Machine-learning estimates, not calculations

crystal, theory, remark, work of separation W_sep [J/m2]
Al (001)–PbWO4 (101) interface, estimated r2SCAN+rVV10, this method failed a lab check: a work of adhesion's change between two substrates, 0.7
I4/mcm Hf2Ge(101) on P63mc AlN(10-10), estimated r2SCAN+rVV10, this method failed a lab check: work of separation, 2.09